According to ML-r2SCAN, TiNi₆P₃Rh₂ in Pmc2₁ has a states at the Fermi level of 0.564 per eV per atom. At the ML-r2SCAN+rVV10 level, La₈Sb₃Te₄Se in R3̄m shows a states at the Fermi level of 0.464 per eV per atom. At the ML-r2SCAN level, Ca2Ni2Ge3 in C2/m shows a states at the Fermi level of 0.437 per eV per atom. According to ML-r2SCAN, Ce3RuO7 in Cmcm has a states at the Fermi level of 0.679 per eV per atom. According to ML-r2SCAN, Zr₆Ru₇Al₁₆ in Fm3̄m has a states at the Fermi level of 0.537 per eV per atom. At the ML-r2SCAN level, MgAu₆Ge in P4/mmm shows a states at the Fermi level of 0.341 per eV per atom. At the ML-r2SCAN level, Ca₂La₂Cr₆GaPd₂₅ in P6₃/mmc shows a states at the Fermi level of 0.710 per eV per atom. According to ML-r2SCAN, Sc7Cu2S2 in Imm2 has a states at the Fermi level of 0.682 per eV per atom. According to ML-r2SCAN, Hf₂Co₂Si in Cmmm has a states at the Fermi level of 0.664 per eV per atom. At the ML-r2SCAN level, CaMg₇B₁₆ in P6/mmm shows a states at the Fermi level of 0.220 per eV per atom. At the ML-r2SCAN level, K₃Sn₃B₂Pt₄ in Pmmn shows a states at the Fermi level of 0.222 per eV per atom. According to ML-r2SCAN, Tl2Te3 in Pmma has a states at the Fermi level of 0.090 per eV per atom. According to ML-r2SCAN, La₈Zn₂CoPt in C2/c has a states at the Fermi level of 0.91 per eV per atom. According to ML-r2SCAN, CaZn4In in Cmcm has a states at the Fermi level of 0.347 per eV per atom. At the ML-r2SCAN level, V₁₈Zn₃Ag₄Ru₂ in Pmmm shows a states at the Fermi level of 0.82 per eV per atom. According to ML-r2SCAN, Hf₁₀TiVIn₁₂ in P3̄1m has a states at the Fermi level of 0.478 per eV per atom. At the ML-r2SCAN level, MgTaPd₆ in P4/mmm shows a states at the Fermi level of 0.315 per eV per atom. According to ML-r2SCAN, Rh5Ir in Cmmm has a states at the Fermi level of 1.11 per eV per atom. According to ML-r2SCAN, Ni₄Pt₂Zn₃ in C2/m has a states at the Fermi level of 0.636 per eV per atom. At the ML-r2SCAN level, HgPd6Al in P4/mmm shows a states at the Fermi level of 0.84 per eV per atom. At the ML-r2SCAN level, Ba₄Sr₂In₃GaPt₂ in P6̄m2 shows a states at the Fermi level of 0.73 per eV per atom. At the ML-r2SCAN level, ScMnSi in P6̄2m shows a states at the Fermi level of 0.550 per eV per atom. According to ML-r2SCAN+rVV10, Ca₂PdIn in Cm has a states at the Fermi level of 0.572 per eV per atom. At the ML-r2SCAN level, Zr6IrAu in I4/mmm shows a states at the Fermi level of 0.72 per eV per atom.